Output of a DFT surrogate for possibly hypothetical materials (not simulated directly)

With ML-DFT-r2SCAN, we obtain for VIr3 on AlGaN2(000-1) an energy per unit interface area of 2.21 J m-2.